Estimated by a model fitted to DFT

Compound & Method & Remark & Work of separation [J/m^2] \\
\hline
CaAg(001) on Li(100) & ML-r2SCAN+rVV10 & - & 1.19 \\
Ni3Si(111) on VB2(10-12) & ML-r2SCAN+rVV10 & - & 4.24 \\
MgBr2(0001) on SiO2(110) [I-42d] & ML-r2SCAN+rVV10 & - & 0.2 \\
Y2BiO2(001) on CuBSe2(110) & ML-r2SCAN+rVV10 & this method failed a lab check: work of separation & 1.89 \\
LiPd(10-10) on NiSi(001) & ML-r2SCAN+rVV10 & - & 3.46 \\
Cu3Al(100) on CrO2(110) & ML-r2SCAN+rVV10 & - & 2.09 \\
cubic TaN(100) on GeAsSe(001) & ML-r2SCAN+rVV10 & this method failed a lab check: work of separation & 1.06 \\
N-terminated Ta2N(0001) (ε-Fe2N type)–Ni(111) interface & ML-r2SCAN+rVV10 & this method has passed no lab check, and failed one on pairs that react & 3.09 \\
rhombohedral MoS2(0001) on Cu2CdSnTe4(103) & ML-r2SCAN+rVV10 & - & 0.19 \\
P4/nmm ZrSiS(001) on R-3m Bi2Se3(0001) & ML-r2SCAN+rVV10 & this method failed a lab check: work of separation & 0.3 \\
ThSe(100) on Li2CeP2(10-11) & ML-r2SCAN+rVV10 & this method failed a lab check: work of separation & 1.14 \\
P6/mmm LaGa2(0001) on Fm-3m SnTe(100) & ML-r2SCAN+rVV10 & this method failed a lab check: work of separation & 1.73 \\
NaHoS2(0001) on SiGe(110) & ML-r2SCAN+rVV10 & - & 0.34 \\
Cu2GeTe3(121) on NbRu(110) & ML-r2SCAN+rVV10 & - & 2.66 \\
TiSe(10-10) on Pd5B2(100) & ML-r2SCAN+rVV10 & - & 1.91 \\
LaCuO3(11-20) on ScB12(110) & ML-r2SCAN+rVV10 & - & 4.6 \\
WB(001) on Ni2Ge(001) & ML-r2SCAN+rVV10 & - & 4.21 \\
P213 RhSi(100) on Pm-3m TlBr(110) & ML-r2SCAN+rVV10 & this method failed a lab check: work of separation & 0.71 \\
CoSi2(111) on MoP(10-10) & ML-r2SCAN+rVV10 & - & 2.37 \\
Hf3Si2(110) on Cd(10-11) & ML-r2SCAN+rVV10 & - & 2.92 \\
Mo(100) on LaGa2(10-11) & ML-r2SCAN+rVV10 & - & 3.1 \\
LaGaO3(001) on MoO3(100) & ML-r2SCAN+rVV10 & - & 0.56 \\
Pm-3m Sc3InN(110) on Pm-3m TbHg(110) & ML-r2SCAN+rVV10 & - & 2.15 \\
P-62m Pd2Si(0001) on P63/mmc Ta4AlC3(0001) & ML-r2SCAN+rVV10 & - & 4.43 \\